ML estimates for possibly hypothetical materials:

Formula & Symmetry & Functional & m_h* along c [m0] \\
\hline
tetragonal CuLaBaO4 & I4mm & ML-r2SCAN & 2.24 \\
triclinic Sn3Ge3Bi4Se12 & P-1 & ML-r2SCAN+rVV10 & 0.87 \\
ZrAs2Se7 & Fddd & ML-r2SCAN+rVV10 & 1.64 \\
tetragonal AuRbI2Cl & I4/mmm & ML-r2SCAN+rVV10 & 1.43 \\
rhombohedral RbIO3 & R3m & ML-r2SCAN & 0.64 \\
ZrSnSe2S2 & Pmn21 & ML-r2SCAN+rVV10 & 1.07 \\
Ba16Hf8S35 & C2 & ML-r2SCAN+rVV10 & 4.5 \\
orthorhombic AlNaGeO4 & Pca21 & ML-r2SCAN & 6.8 \\
tetragonal GdSbOTe & P4/nmm & ML-r2SCAN & 2.73 \\
orthorhombic BeRb2H4 & Pnma & ML-r2SCAN & 5.2 \\
orthorhombic WCaO3 & Pnma & ML-r2SCAN+U & 3.3 \\
rhombohedral MoZnF6 & R-3 & ML-r2SCAN+U & 12.1 \\